compound  functional  remark  n-type Schottky barrier height [eV]
graphite contact to 1L MoSSe (S side down)  ML-r²SCAN+rVV10 with HSE06 band edges  this method failed a lab check  0.21